Rough figures, taken from calculations and perturbed at random

Task: estimate the approximate HSE06 hybrid DFT result for the S-C pair (S(C)–C(i)) in 4H-SiC (remark: S_C–C_i(+3) is lower with its parts further apart; the host may rearrange around S_C–C_i(+3); S_C–C_i(+2) is lower with its parts further apart).
Answer: (+3/+2) charge transition level below the CBM 2.35 eV

Task: estimate the approximate HSE06 hybrid DFT result for the Hf-S pair (HfGa–SO) in beta-Ga2O3.
Answer: (+3/+1) charge transition level below the CBM 3.01 eV

Q: What does approximate HSE06 hybrid DFT give for the F-vacancy pair (FO–VO) in monoclinic ZrHfO4 [Pc] (an ordered alloy)?
A: The (+1/0) charge transition level below the CBM is 0.78 eV.

Q: What does approximate HSE06 hybrid DFT give for the Al-As pair (AlC–AsC) in diamond (C) (remark: at or just beyond a band edge in HSE06)?
A: The (0/-2) charge transition level below the CBM is 0.08 eV.

Q: What does approximate HSE06 hybrid DFT give for the C-La pair (CO–LaHf) in ferroelectric orthorhombic HfO2?
A: The (+1/0) charge transition level below the CBM is 2.9 eV.

Task: estimate the approximate HSE06 hybrid DFT result for C on O's site next to Zr on Al's site in alpha-Al2O3 [R-3c] (remark: C_O–Zr_Al(-2) is lower with its parts further apart; C_O–Zr_Al(-2) has rearranged away from the named sites; the host may rearrange around C_O–Zr_Al(-2)).
Answer: (-1/-2) charge transition level below the CBM 0.62 eV

Task: estimate the approximate HSE06 hybrid DFT result for the N-Ti pair (NO–TiHf) in hafnon (HfSiO4) (remark: N_O–Ti_Hf(+5) may not be converged; N_O–Ti_Hf(+4) may not be converged; the host may rearrange around N_O–Ti_Hf(+4); the host may rearrange around N_O–Ti_Hf(+5)).
Answer: (+5/+4) charge transition level below the CBM 7.9 eV

Q: What does approximate HSE06 hybrid DFT give for the Ca-H pair (Ca(La)–H(i)) in rhombohedral AlLaO3 [R-3c]?
A: The (+1/0) charge transition level below the CBM is 5.5 eV.

Task: estimate the approximate HSE06 hybrid DFT result for Ga on Ge's site next to N on Ge's site in diamond-cubic Ge [Fd-3m].
Answer: (-1/-2) charge transition level below the CBM 0.32 eV

Q: What does approximate HSE06 hybrid DFT give for Be on B's site next to a vacancy of B in h-BN [P63/mmc] (remark: Be_B–v_B(-3) may not be converged; Be_B–v_B(-4) may not be converged; Be_B–v_B can rearrange into a lower defect)?
A: The (-3/-4) charge transition level below the CBM is 0.08 eV.

Task: estimate the approximate HSE06 hybrid DFT result for the Cl-H pair (Cl(O)–H(i)) in monoclinic ZrO2 [P21/c].
Answer: (+2/0) charge transition level below the CBM 1.67 eV

Task: estimate the approximate HSE06 hybrid DFT result for the Na-P pair (NaCd–PTe) in zinc-blende CdTe (remark: the host may rearrange around Na_Cd–P_Te(0); a lower state of Na_Cd–P_Te(0) may be missing).
Answer: (0/-1) charge transition level below the CBM 1.36 eV